Machine-learning estimates, not calculations

Formula, Space group, System, Functional, Result
rock-salt TiC, -, substitutional Ru on the Ti sublattice diffusing with a Ti vacancy, ML-estimated r2SCAN, migration barrier 5.02 eV
Ru, -, "vacancy-assisted Cr on Ru sites (with V_Ru), hcp", ML-estimated r2SCAN, migration energy 2.17 eV
SiC, P63mc, "+2 state of the interstitial O atom, 4H", estimated r2SCAN, energy barrier for diffusion (excluding formation) 3.02 eV
Y3Al5O12, -, "Sb(i) in charge state +1, garnet", ML-predicted r2SCAN, migration barrier 0.79 eV
silicon, -, Be interstitial carrying total charge 0, ML-r2SCAN, kinetic barrier to long-range diffusion 0.6 eV
YF3, -, "mobile interstitial N in charge state -1, orthorhombic", ML-HSE06, kinetic barrier to long-range diffusion 0.94 eV
La2O3, P-3m1, "diffusing Pd interstitials in the +2 charge state, hexagonal", ML-r2SCAN, migration barrier 1.49 eV
GeO2, -, "+1 state of As atom at an interstitial site, α-quartz", ML-estimated HSE06, kinetic barrier to long-range diffusion 0.94 eV
Rh, Fm-3m, "Sc(Rh) diffusing via V(Rh), fcc", ML-predicted r2SCAN, migration enthalpy 1.9 eV
TiO2, P42/mnm, "Fe in interstitial configuration carrying total charge +2, rutile", ML-estimated r2SCAN, migration enthalpy 1.32 eV
rhombohedral LiTaO3, -, interstitial Be atoms carrying total charge +2, ML-predicted r2SCAN, migration barrier 1.05 eV
HfO2, P21/c, "Fe interstitial with charge +3, monoclinic", estimated r2SCAN, migration barrier 3.29 eV
In2O3, Ia-3, "Si migration by the interstitial mechanism, bixbyite, charge +2", surrogate HSE06, hopping barrier for long-range diffusion 1.61 eV
bixbyite Sc2O3, -, Sb in interstitial configuration [-1], ML-predicted HSE06, migration barrier 1.21 eV
AlN, P63mc, "I migration by the vacancy mechanism, wurtzite, on N's site, paired with a vacancy of N, charge +1", estimated r2SCAN, migration enthalpy 5 eV
SiGe, -, "Mn on interstitial sites in the -1 charge state, ordered zinc-blende", ML-r2SCAN, long-range migration barrier 0.72 eV
ZnSe, -, "Ru_i(0), zinc-blende", ML-predicted r2SCAN, migration barrier 0.93 eV
GaSb, F-43m, "Ni_Ga bound to a nearest-neighbour Ga vacancy with charge +2, zinc-blende", ML-r2SCAN, rate-limiting migration barrier 1.58 eV
zinc-blende AsGa, -, "vanadium interstitial migration, +1 charge state", surrogate HSE06, migration barrier 0.97 eV
ZrO2, P42/nmc, "interstitial arsenic diffusion, tetragonal, charge -1", surrogate r2SCAN, migration barrier 0.9 eV
rock-salt TiN, -, substitutional Ru on the N sublattice diffusing with a N vacancy, surrogate r2SCAN, rate-limiting migration barrier 4.37 eV
CdTe, F-43m, "migration of interstitial nitrogen, zinc-blende, charge 0", ML-r2SCAN, kinetic barrier to long-range diffusion 0.84 eV
AlAs, F-43m, "C migration by the interstitial mechanism, zinc-blende, charge +2", ML-predicted r2SCAN, hopping barrier for long-range diffusion 0.9 eV